Q: What does ML-r²SCAN give for Mg5Rh2Pd (Fmm2)?
A: The estimated electronic band gap is 0.00 eV.

Task: estimate the ML-r2SCAN+rVV10 with HSE06 band edges result for SiO2(110) [I-42d] with a SnS2(0001) [P-3m1] overlayer, lattice match 2.
Answer: valence-band offset (SnS2 minus SiO2) 2.50 eV

Task: estimate the ML-RPBE result for the (131) surface plane of RuRb4O4 (C2/m, no. 12).
Answer: Ead of H using RPBE -0.53 eV

Q: What does ML-r²SCAN give for half-Heusler yttrium platinum antimonide?
A: The ε_inf is 17.2.